Crystal  Symmetry  Functional  Young's modulus [GPa]
Mn2Hf3MoAg3  Cmmm  ML-DFT (PBEsol)  162
V3Cr8Al  P3m1, #156  ML-r2SCAN meta-GGA  225
Zn2O3  P6_3/m, #176  ML-r2SCAN meta-GGA  59
PtMnNi  Imma, #74  ML-r2SCAN meta-GGA  224
P2O5  I4/mmm, #139  ML-r²SCAN+rVV10  120
Sr4SiSe2  Amm2, #38  ML-r2SCAN meta-GGA  55
Ti9C6Bi2  P-31m, #162  ML-r2SCAN meta-GGA  173
BaGaTa2O6  P4_2/nmc, #137  ML-r2SCAN meta-GGA  258